Machine-learning estimates, not calculations

[ML-predicted HSE] monoclinic HfO2 [P2_1/c, #14], Be_{Hf}–Va_{O} complex (remark: shallow levels aren't counted): acceptor ionization energy (0/-) = 4.64 eV